# Properties predicted by machine learning (not first-principles results)

When amorphous Si50Mg50 oxynitride with 7% N is calculated with an ML model of a learned potential, the ρ is 2.67 g/cm3.
We ran an ML model of a learned potential on amorphous Si$_{0.41}$Al$_{0.22}$Ta$_{0.21}$Sc$_{0.16}$O$_{1.748}$N$_{0.112}$ and found that its ρ is 3.86 g/cm3.
We ran an ML model of a learned potential on amorphous Ge$_{36}$Ga$_{12}$Si$_{12}$Se$_{40}$ and found that its ρ is 4.45 g/cm3.
We ran an ML model of a learned potential on amorphous 57MgO–39.4SiO$_2$–3.6Ta$_2$O$_5$ (mol%) and found that its ρ is 3.25 g/cm3.
When amorphous Ta73Al20La7 oxide is calculated with an ML model of a learned potential, the ρ is 6.09 g/cm3.
When amorphous 48.4SrO–24.2Al$_2$O$_3$–27.3SiO$_2$ (mol%) is calculated with an ML model of a learned potential, the ρ is 3.44 g/cm3.
When amorphous As$_{25}$Si$_8$Se$_{67}$ is calculated with an ML model of a learned potential, the ρ is 3.93 g/cm3.
When amorphous Si$_{0.85}$La$_{0.15}$O$_{1.128}$N$_{0.531}$ is calculated with an ML model of a learned potential, the ρ is 3.25 g/cm3.
We ran an ML model of a learned potential on amorphous Ge$_{14}$Si$_7$As$_9$Te$_{59}$Se$_{11}$ and found that its ρ is 4.94 g/cm3.
We ran an ML model of a learned potential on amorphous Sb$_{25}$S$_{54}$Ga$_{21}$ and found that its ρ is 4.07 g/cm3.
We ran an ML model of a learned potential on amorphous 54SiO$_2$–26.3Al$_2$O$_3$–19.7La$_2$O$_3$ (mol%) and found that its ρ is 3.72 g/cm3.
We ran an ML model of a learned potential on amorphous As$_{24}$S$_{76}$ and found that its ρ is 2.56 g/cm3.
We ran an ML model of a learned potential on amorphous 63.3SiO$_2$–22.2Ta$_2$O$_5$–10.1TiO$_2$–4.4Y$_2$O$_3$ (mol%) and found that its ρ is 4.20 g/cm3.
When amorphous 88.9SiO$_2$–7.2Sc$_2$O$_3$–3.9Ta$_2$O$_5$ (mol%) is calculated with an ML model of a learned potential, the ρ is 2.66 g/cm3.
We ran an ML model of a learned potential on amorphous Ge$_{22}$Ga$_9$Se$_{50}$Te$_{19}$ and found that its ρ is 4.54 g/cm3.
When amorphous Si$_{0.58}$Y$_{0.23}$Al$_{0.19}$O$_{1.258}$N$_{0.355}$ is calculated with an ML model of a learned potential, the ρ is 3.29 g/cm3.
We ran an ML model of a learned potential on amorphous Ge$_{47}$Si$_9$Sb$_6$S$_{28}$Te$_{10}$ and found that its ρ is 4.02 g/cm3.
When amorphous As9Sb8Se83 is calculated with an ML model of a learned potential, the ρ is 4.38 g/cm3.
We ran an ML model of a learned potential on amorphous 72.6SiO$_2$–21Sc$_2$O$_3$–6.4La$_2$O$_3$ (mol%) and found that its ρ is 3.16 g/cm3.
When amorphous Sr$_{0.59}$Si$_{0.32}$Y$_{0.09}$O$_{0.993}$N$_{0.248}$ is calculated with an ML model of a learned potential, the ρ is 4.07 g/cm3.
We ran an ML model of a learned potential on amorphous Si$_{0.59}$Ta$_{0.22}$Y$_{0.19}$O$_{1.008}$N$_{0.672}$ and found that its ρ is 4.62 g/cm3.
We ran an ML model of a learned potential on amorphous Si10Ge22Te53Se15 and found that its ρ is 4.75 g/cm3.
We ran an ML model of a learned potential on amorphous 71.8SiO$_2$–26.3La$_2$O$_3$–1.9Y$_2$O$_3$ (mol%) and found that its ρ is 4.22 g/cm3.
When amorphous Se oxynitride with 27% N is calculated with an ML model of a learned potential, the ρ is 3.78 g/cm3.
When amorphous Ge$_{14}$Ga$_8$S$_{60}$Se$_{18}$ is calculated with an ML model of a learned potential, the ρ is 2.84 g/cm3.
We ran an ML model of a learned potential on amorphous Si$_{22}$Sb$_{17}$Ge$_{50}$Se$_{11}$ and found that its ρ is 4.73 g/cm3.
When amorphous Si$_{0.91}$Ti$_{0.09}$O$_{1.381}$N$_{0.413}$ is calculated with an ML model of a learned potential, the ρ is 2.51 g/cm3.
When amorphous Si$_{0.53}$Al$_{0.43}$Y$_{0.04}$O$_{1.135}$N$_{0.42}$ is calculated with an ML model of a learned potential, the ρ is 2.85 g/cm3.
When amorphous 52.9GeO$_2$–25Al$_2$O$_3$–22.1Ta$_2$O$_5$ (mol%) is calculated with an ML model of a learned potential, the ρ is 4.50 g/cm3.
When amorphous Sb36Ge12Si10Te42 is calculated with an ML model of a learned potential, the ρ is 5.46 g/cm3.
We ran an ML model of a learned potential on amorphous 40Y$_2$O$_3$–31Al$_2$O$_3$–29Sc$_2$O$_3$ (mol%) and found that its ρ is 4.19 g/cm3.
We ran an ML model of a learned potential on amorphous Si$_{0.52}$Y$_{0.32}$Ti$_{0.16}$O$_{1.271}$N$_{0.38}$ and found that its ρ is 3.70 g/cm3.